Estimated by a model fitted to DFT

fluorite CaF2, N_F-Zn_Ca complex by ML-predicted HSE06 → charge-neutral pair binding energy 1.14 eV
rutile SnO2 (space group P42/mnm), Ge_Sn substitution paired with In replacing a Sn atom by ML-predicted HSE06 → pair binding energy (Ge_Sn(0) + In_Sn(-1) → Ge_Sn–In_Sn(-1)) 0.07 eV
monoclinic ZrO2, F on O's site next to P on Zr's site by ML-predicted HSE06 → energy lowering upon pairing, F_O(+1) + P_Zr(-3) → F_O–P_Zr(-2) 1 eV
diamond (C), complex of Ge at a site normally held by C and the O_i defect at nearest-neighbour separation by ML-HSE06 → complex binding energy with E_F at the conduction band's bottom 0.66 eV
MgO (space group Fm-3m), substitutional Sn on the Mg site next to Co at an interstitial site by ML-predicted HSE06 → energy lowering upon pairing, Sn_Mg(+2) + Co_i(+1) → Sn_Mg–Co_i(+3) -0.89 eV
bixbyite In2O3, substitutional Nb on the In site immediately neighbouring W occupying one In site by ML-estimated HSE06 → binding energy of the complex formed via Nb_In(+2) + W_In(+3) → Nb_In–W_In(+5) -1.68 eV
monoclinic HfO2, substitutional Mg on the Hf sublattice next to a P atom occupying an O site by surrogate HSE06 → equilibrium binding energy at the conduction band's bottom -0.28 eV
2H-WSe2 (space group P63/mmc), Fe atom at an interstitial site beside a Zn_W substitution by ML-estimated HSE06 → neutral-state association energy 2.78 eV